Output of a DFT surrogate for materials that may not exist (not simulated directly):

MnInNiBiRh4 [P63/mmc] by ML-r2SCAN meta-GGA => ω_p 3.72 eV
tetragonal GaN [P4₂/mnm], neutral N vacancy, at the N-rich extreme by ML-r2SCANh => formation energy E_f 3.84 eV
orthorhombic CsBr₃ [Pnma] by ML-HSE06 hybrid DFT => electronic dielectric constant 3.38
tetragonal ScTi₂Fe [P4₂/mmc], (221) facet by ML-r2SCAN meta-GGA => surface formation energy 1.73 J m-2
monoclinic CsNiF₅ [P2₁/c] by ML-r2SCAN meta-GGA => average LTC at 300 K excluding isotope scattering, from r2SCAN Boltzmann transport calculations 0.77 W m-1 K-1
crystalline ScZrN₂ on top of amorphous ZrO₂ by ML-r2SCAN meta-GGA (remark: a learned potential made the glass) => ideal work of separation with unrelaxed surfaces 2.40 J m-2
In0.5Ga0.5As/In0.0625Ga0.9375Sb on AlSb(001) by ML-HSE06 with spin–orbit coupling (remark: this method failed a lab check) => conduction band offset E_c(second layer) − E_c(first layer) 0.73 eV
AuAl₂ (111)/single-layer TiS₃ junction by ML-r2SCAN+rVV10 => work of separation without relaxation 1.66 J m-2
monoclinic Sr₃Zn₂As₄ [C2/m], (201) facet by an ML model of the study of adsorption in HSE06 (starting from r2SCAN's structures) => E_ad of N using HSE06 1.15 eV
non-crystalline TaTiOxNy (Ta:Ti = 57:43, O:N = 67:33) by ML-r2SCAN with HSE06's shift (remark: a learned potential made the glass; this method failed a lab check) => estimated band gap energy by the Tauc method 3.26 eV
Mg2In3Cu3Te3O20 [P42nm], (110) surface, from the bulk band edges by ML-r2SCAN meta-GGA => ionization energy 6.98 eV
orthorhombic Ca₂Y₃Bi₄Hf₃O₈ [Amm2] by ML-DFT (PBEsol) => formation energy -2.63 eV per atom
Hf2O(PO4) [P-1] by ML-r2SCAN meta-GGA (remark: without LO-TO splitting) => highest phonon wavenumber at q = 0 (without LO–TO splitting) 1001 cm^-1
non-crystalline Si₀.₁As₀.₄₅Se₀.₀₈S₀.₃₇ by ML-r2SCAN+D3 (remark: a learned potential made the glass) => energy of formation per atom -0.16 eV per atom
cubic LaSc₃O₆ [Ia-3] by ML-r2SCAN meta-GGA => formation energy -3.72 eV per atom
hexagonal La (0001)/Al₂Ge₂O₇ (11-1) interface by ML-r2SCAN+rVV10 with HSE06 band edges (remark: this method failed a lab check) => n-SBH 0.55 eV
non-crystalline Si₀.₃₁Sb₀.₁₆Te₀.₀₆Se₀.₄₇ by ML-r2SCAN+D3 (remark: a learned potential made the glass) => energy of formation per atom -0.21 eV per atom
β-Al1.25In0.5Ga0.25O3/β-In0.75Ga1.25O3 on β-Ga2O3(010) by an ML model of a dielectric-dependent hybrid with spin–orbit coupling (remark: this method failed a lab check) => conduction band offset E_c(second layer) − E_c(first layer) -1.13 eV
monoclinic Sr₈Zn₁₂Ga₄NiPt₇ [Cm] by ML-r2SCAN meta-GGA => bulk modulus K 62 GPa
Ca4Sc2NbO9 [P321] by ML-r2SCAN meta-GGA => m_h* 9.2 m₀
non-crystalline LaHfOxNy (La:Hf = 96:4, O:N = 39:61) by ML-r2SCAN+rVV10 (remark: a learned potential made the glass) => Young's modulus of elasticity 64 GPa
hexagonal ZrIrLi [P-62m] by ML-r2SCAN meta-GGA => ω_p 3.17 eV
monoclinic CaBi₂O₄ [C2/c], O-site Ge, optimal growth conditions for forming the defect by ML-r2SCAN with HSE06 band edges (remark: further charges may be stable) => formation energy with the Fermi level at midgap 3.57 eV
K4Nb2C8O23 [P-1] by ML-r2SCAN meta-GGA => estimated bandgap 3.16 eV